# ML estimates for possibly hypothetical materials

MoNi₄/diamond(110) interface by ML-r²SCAN -> interface energy 3.66 J/m²
Ni2Si on BAs(001) by ML-r²SCAN -> interface energy 1.42 J/m²
Yb₃Ge₅/AlN(10-10) interface by ML-r²SCAN -> interface energy 1.95 J/m²
TaCr₂/ZnO(10-10) interface by ML-r²SCAN -> interface energy 0.30 J/m²
LaZn₄/AlGaN₂(0001) interface by ML-r²SCAN -> interface energy 0.99 J/m²
HfGe2 on AlGaN2(10-10) by ML-r²SCAN -> interface energy 0.55 J/m²
ErS on Si(111), with segregated Pt by ML-r²SCAN -> interface energy -0.10 J/m²
Ti₅Sn₃/Si(110) interface, with interfacial Hf by ML-r²SCAN -> interface energy -0.24 J/m²
YZn/InAs(110) interface by ML-r²SCAN -> interface energy -1.33 J/m²
ScIr/In₂AsP(001) interface by ML-r²SCAN -> interface energy 0.29 J/m²
Er₂Pt/GaN(0001) interface by ML-r²SCAN -> interface energy -0.08 J/m²
ZrTe₃/3C-SiC(100) interface by ML-r²SCAN -> interface energy 1.55 J/m²